Compound & Symmetry & Method & ωp [eV] \\
\hline
ScZr2N & R3m & ML-r²SCAN & 2.74 \\